Estimates, from a fitted model

# ML-estimated band gap [electron volts]; ML-estimated enthalpy of formation [eV/atom]; ML-estimated Debye temperature [kelvins]
CaBaSiTe₄ | 1.66, -1.18, 162
RbW₀.₂Re₀.₈O₄ | 3.59, -1.96, 198
MoTaCsO₆ | 3.25, -2.51, 303
Mg₂LaNa₂Sb₃ | 0.81, -0.73, 248
Al₀.₀₇Fe₀.₉₃Cl₃ | 2.25, -1.09, 208
SmAgSe2 | 1.62, -1.38, 209
Zn₀.₀₁Ga₀.₉₉P₀.₉₈Se₀.₀₂ | 2.26, -0.52, 432
monoclinic AlTe₀.₄₄Se₀.₅₆ (C2/m) | 2.17, -0.72, 212
Fe₀.₀₇Cu₀.₉₃O | 1.49, -0.83, 355
K7Tl3Ir2Br24 | 1.49, -1.11, 115
SbAlTeSe₂ | 1.29, -0.53, 174
PbTa₀.₆Nb₀.₄O₂N | 1.82, -1.74, 339
FePbNO₄ | 2.20, -1.01, 250
CH4N2S0.6O0.4 | 5.00, -0.22, 248
RuS₁.₅₃₆O₀.₃₈₄ | 1.37, -0.75, 511
Sn0.81Co0.19O2 | 3.03, -1.82, 522
B₄Eu₂S₁₇Se₃Zn₃ | 2.17, -0.77, 236
FeKH₃SiP₂O₁₀ | 3.47, -2.18, 476
Cs2KLuCl6 | 7.14, -2.51, 172
Pb3WO6 | 3.17, -1.62, 183
Tl2As3Ag3Se7 | 1.55, -0.19, 146
RuPS2.6Se0.4 | 1.38, -0.44, 272
Bi₉Ag₃Cs₄S₁₇ | 1.03, -0.54, 184
La₀.₂Ti₁.₈N₀.₆₆O₂.₂₈ | 0.33, -2.91, 643
CuRh₁.₈₄Ga₀.₁₆O₄ | 1.05, -0.97, 350
Zn₀.₀₁Al₀.₉₉P₀.₉₉S₀.₀₁ | 2.51, -0.80, 521
O₆Sr₂VY | 2.81, -3.27, 455
CuAl₀.₀₉Ga₀.₉₁Se₂ | 1.75, -0.60, 265
Pnma SnS0.92Se0.08 | 1.09, -0.52, 221
Cs₂Re₃Te₀.₁Se₃.₉I₃ | 1.53, -0.73, 109
NbLa4IO8 | 3.40, -3.45, 323
Nd₃W₀.₉₉Ir₀.₀₁Cl₃O₆ | 3.51, -3.08, 338